Machine-learning estimates, not calculations

According to ML-estimated r2SCAN+rVV10, tetragonal tin dioxide (110) on a hexagonal aluminum nitride (10-10) substrate has a work of separation of 1.82 J/m². At the ML-estimated r2SCAN+rVV10 level, fcc rhodium(100) on a cubic lanthanum aluminate (110) substrate (remark: this method failed a lab check: work of separation) shows a work of separation of 1.78 J/m². At the ML-estimated r2SCAN+rVV10 level, B2 YAg(111) on a fcc gold(110) substrate shows a work of separation of 3.73 J/m². According to ML-estimated r2SCAN+rVV10, Au(111) on Ti-ended Ti2AlN(0001) (211 MAX structure) (remark: this method has passed no lab check, and failed one on pairs that react) has a work of separation of 4.59 J/m².